Estimates for ideal, clean interfaces

Calculations on cubic CoGa(110)/trigonal Li2CeP2(0001) with surrogate r2SCAN+rVV10 (remark: this method failed a lab check: work of separation) yield a work of separation of 1.1 J/m². Calculations on hexagonal Ti2InN(0001)/hexagonal Pt2B(0001) with surrogate r2SCAN+rVV10 yield a work of separation of 6.3 J/m². Calculations on P63/mmc K3Bi(10-10) on P63/mmc InSe(0001) with surrogate r2SCAN+rVV10 yield a work of separation of 0.3 J/m². Calculations on cubic CsF(100)/B1 LiF(100) with surrogate r2SCAN+rVV10 yield a work of separation of 0.3 J/m². With surrogate r2SCAN+rVV10, we obtain for cubic AuZn(110)/rhombohedral NaRhO2(10-14) (remark: this method failed a lab check: work of separation) a work of separation of 1.9 J/m². With surrogate r2SCAN+rVV10, we obtain for trigonal Pr2O2Se(0001)/orthorhombic GeS(001) a work of separation of 0.5 J/m². Calculations on Pd(001) on LaInO3(100) (orthorhombic perovskite structure) with surrogate r2SCAN+rVV10 (remark: this method failed a lab check: a work of adhesion's change between two substrates) yield a work of separation of 1.7 J/m². With surrogate r2SCAN+rVV10, we obtain for I4/mmm ZrAl3(001) on P63/mmc Nb4AlC3(0001) a work of separation of 4.4 J/m². With surrogate r2SCAN+rVV10, we obtain for orthorhombic Pd3B(010)/hexagonal MoN(11-20) a work of separation of 3.5 J/m². Calculations on trigonal SiO2(01-11)/hexagonal Na3P(0001) with surrogate r2SCAN+rVV10 yield a work of separation of 1.3 J/m². Calculations on orthorhombic Y3GaO6(110)/orthorhombic K2PtS2(001) with surrogate r2SCAN+rVV10 yield a work of separation of 0.9 J/m². Calculations on Al3Sc(111)/rutile-type OsO2(110) with surrogate r2SCAN+rVV10 (remark: this method has passed no lab check, and failed one on pairs that react) yield a work of separation of 3.5 J/m². Calculations on Cu3Au-type HfIr3(110)/tetragonal AgInSe2(101) with surrogate r2SCAN+rVV10 (remark: this method failed a lab check: work of separation) yield a work of separation of 2.6 J/m². Calculations on R-3 Mo3Te4(01-12) on P42/mnm TiO2(100) with surrogate r2SCAN+rVV10 (remark: this method failed a lab check: work of separation) yield a work of separation of 0.2 J/m². With surrogate r2SCAN+rVV10, we obtain for RuAl(110)/K2NiF4-type Sr2TiO4(001) (remark: this method failed a lab check: a work of adhesion's change between two substrates) a work of separation of 1 J/m². Calculations on orthorhombic YGe3(010)/cubic SrSe(100) with surrogate r2SCAN+rVV10 (remark: this method failed a lab check: work of separation) yield a work of separation of 0.7 J/m².